Surrogate-model predictions for real and hypothetical materials (not calculations)

amorphous germanium-silicon-selenium-sulfur (10 at.% Ge, 19 at.% Si, 43 at.% Se and 28 at.% S)
functional: ML-r2SCAN with HSE06's shift
remark: a learned potential made the glass; this method failed a lab check
predicted Tauc gap: 2.13 eV